{"formula": "SeF6", "sg": "R-3", "xc": "ML-r2SCAN", "remark": "without LO-TO splitting", "ω_max(Γ) [cm⁻¹]": 744}
{"formula": "Al9CdAg7As14Se28S4", "sg": "I-42m", "xc": "ML-r2SCAN", "remark": "without LO-TO splitting", "ω_max(Γ) [cm⁻¹]": 430}
{"formula": "monoclinic Ca2FeSbO6", "sg": "P21/m, no. 11", "xc": "ML-r2SCAN+U", "remark": "without LO-TO splitting", "ω_max(Γ) [cm⁻¹]": 760}
{"formula": "orthorhombic TiO(SeO3)", "sg": "P212121, no. 19", "xc": "ML-r2SCAN+D4", "remark": "without LO-TO splitting", "ω_max(Γ) [cm⁻¹]": 923}
{"formula": "orthorhombic Ti(OH)4", "sg": "Fdd2, no. 43", "xc": "ML-r2SCAN", "remark": "without LO-TO splitting", "ω_max(Γ) [cm⁻¹]": 3679}
{"formula": "orthorhombic Ge2Te2S", "sg": "Fdd2, no. 43", "xc": "ML-r2SCAN+rVV10", "remark": "without LO-TO splitting", "ω_max(Γ) [cm⁻¹]": 355}
{"formula": "monoclinic Y2ZnZrO6", "sg": "P21/c, no. 14", "xc": "ML-HSE06", "remark": "without LO-TO splitting", "ω_max(Γ) [cm⁻¹]": 676}
{"formula": "monoclinic Ba6AuN3", "sg": "P21/m, no. 11", "xc": "ML-r2SCAN", "remark": "without LO-TO splitting", "ω_max(Γ) [cm⁻¹]": 376}
{"formula": "monoclinic V3In5BF23", "sg": "P21, no. 4", "xc": "ML-r2SCAN+rVV10", "remark": "without LO-TO splitting", "ω_max(Γ) [cm⁻¹]": 969}
{"formula": "tetragonal Ba2S", "sg": "P4/nmm, no. 129", "xc": "ML-r2SCAN+rVV10", "remark": "without LO-TO splitting", "ω_max(Γ) [cm⁻¹]": 182}
{"formula": "Ba5Y16Sn5P2", "sg": "P42/mmc", "xc": "ML-r2SCAN", "remark": "without LO-TO splitting", "ω_max(Γ) [cm⁻¹]": 248}
{"formula": "tetragonal ScBi2O4Br", "sg": "P4/mmm, no. 123", "xc": "ML-r2SCAN", "remark": "without LO-TO splitting", "ω_max(Γ) [cm⁻¹]": 573}
{"formula": "orthorhombic SrSnSe2", "sg": "Pmc21, no. 26", "xc": "ML-r2SCAN+rVV10", "remark": "without LO-TO splitting", "ω_max(Γ) [cm⁻¹]": 206}
{"formula": "monoclinic Li4NiSn4O12", "sg": "P21, no. 4", "xc": "ML-r2SCAN", "remark": "without LO-TO splitting", "ω_max(Γ) [cm⁻¹]": 716}
{"formula": "Tl2SCl4", "sg": "P4/mmm", "xc": "ML-HSEsol", "remark": "without LO-TO splitting", "ω_max(Γ) [cm⁻¹]": 424}
{"formula": "orthorhombic Na3OI", "sg": "Pnma, no. 62", "xc": "ML-r2SCAN", "remark": "without LO-TO splitting", "ω_max(Γ) [cm⁻¹]": 427}